Surrogate-model predictions

At the surrogate r2SCAN+rVV10 level, hexagonal BN (0001) covered by 1:2 ordered perovskite Ba3MgNb2O9 (0001) shows an interface separation energy of 0.5 J/m^2.
According to surrogate r2SCAN+rVV10, Re (0001) on an Al2O3 (100) (β-gallia type) substrate (remark: this method failed a lab check: a work of adhesion's change between two substrates) has a work of interfacial separation per unit area of 0.8 J/m^2.
At the surrogate r2SCAN+rVV10 level, hexagonal NbN (10-10) covered by fcc Co (100) shows an interface separation energy of 3.2 J/m^2.
According to surrogate r2SCAN+rVV10, trigonal MgBr2 (0001) covered by hexagonal Ru7B3 (0001) (remark: this method failed a lab check: work of separation) has an interface separation energy of 0.7 J/m^2.
At the surrogate r2SCAN+rVV10 level, P4/nmm NdOCl(001) on Pnma Sb2Se3(101) shows an interface separation energy of 0.3 J/m^2.
According to surrogate r2SCAN+rVV10, cubic TmMg (100) covered by fcc Ni (110) has an interface separation energy of 3.9 J/m^2.
At the surrogate r2SCAN+rVV10 level, hexagonal Si3N4 (10-10) covered by rhombohedral Bi (0001) (remark: this method failed a lab check: work of separation) shows an interface separation energy of 0.9 J/m^2.
At the surrogate r2SCAN+rVV10 level, Hf(0001) on YF3(001) (β-YF3 structure) (remark: this method failed a lab check: a work of adhesion's change between two substrates) shows a work of interfacial separation per unit area of 1.4 J/m^2.
At the surrogate r2SCAN+rVV10 level, cubic GaN (110) covered by SiC (100) (F-43m) shows an interface separation energy of 3 J/m^2.
At the surrogate r2SCAN+rVV10 level, I4/mmm Pa(110) on P6/mmm BaAg5(0001) shows an interface separation energy of 2.5 J/m^2.
At the surrogate r2SCAN+rVV10 level, hexagonal Pd2Si (0001) covered by tetragonal Nb21S8 (100) shows an interface separation energy of 3.1 J/m^2.
At the surrogate r2SCAN+rVV10 level, P3121 IrGe4(0001) on Fm-3m Ag(111) shows an interface separation energy of 1.8 J/m^2.
At the surrogate r2SCAN+rVV10 level, β-K2SO4 (001) covered by monoclinic MoO2 (10-1) (remark: this method failed a lab check: work of separation) shows an interface separation energy of 0.3 J/m^2.
At the surrogate r2SCAN+rVV10 level, tetragonal Ba2HfS4 (001) covered by cubic LaPt2 (100) (remark: this method failed a lab check: work of separation) shows an interface separation energy of 1.1 J/m^2.
According to surrogate r2SCAN+rVV10, orthorhombic MgTi2O5 (001) covered by trigonal SiTe2 (10-10) (remark: this method failed a lab check: work of separation) has an interface separation energy of 0.3 J/m^2.
According to surrogate r2SCAN+rVV10, cubic PbTiO3 (100) covered by P-AuBr (001) has an interface separation energy of 0.3 J/m^2.